Output of a DFT surrogate for materials that may not exist (not calculations).

Crystal; Theory; Remark; n-type Schottky barrier [eV]
Au3Cu/diamond (100) Schottky contact; ML-r²SCAN with HSE06 band edges; this method failed a lab check; 4.37